Estimates from a network trained on simulations

We ran an ML model of a dielectric-dependent hybrid+SOC on the interface of β-Al0.75In0.5Ga0.75O3 with β-Al1.25In0.25Ga0.5O3, pseudomorphic on β-Lu2O3(010) (remark: this method failed a lab check) and found that its conduction-band offset (β-Al1.25In0.25Ga0.5O3 minus β-Al0.75In0.5Ga0.75O3) is 0.69 eV. We ran an ML model of a dielectric-dependent hybrid+SOC on β-Ga2O3/β-AlIn0.25Ga0.75O3 on β-Al1.25Ga0.75O3(−201) (remark: this method failed a lab check) and found that its conduction-band offset (β-AlIn0.25Ga0.75O3 minus β-Ga2O3) is 0.61 eV. We ran an ML model of a dielectric-dependent hybrid+SOC on La0.5Bi0.5ScO3/PbTiO3 on Ca0.5Pb0.5Zr0.5Ge0.5O3(001) (remark: this method failed a lab check) and found that its conduction-band offset (PbTiO3 minus La0.5Bi0.5ScO3) is -1.19 eV. When the interface of sodium tantalate with potassium niobate, pseudomorphic on BaSn0.25Ti0.75O3(001) is calculated with an ML model of a dielectric-dependent hybrid+SOC (remark: this method failed a lab check), the conduction-band offset (KNbO3 minus NaTaO3) is -0.96 eV.